Formula & Theory & Interfacial dipole energy [eV] \\
\hline
Ti$_3$Al (10$\bar{1}$0) [P6$_3$/mmc] on top of Si (110) [Fd$\bar{3}$m], lattice match 2 & ML-r²SCAN+rVV10 & -1.24 \\